Machine-learning estimates, not calculations

[ML-HSE06] zinc-blende BAs, Mn on B's site next to a vacancy of B: binding energy of the -3 complex = 0.62 eV